Surrogate-model predictions

formula  functional  remark  work of separation [J m⁻²]
fcc Cu(100)/orthorhombic ZnSb(010) interface  estimated r2SCAN+rVV10  this method failed a lab check: work of separation  1.78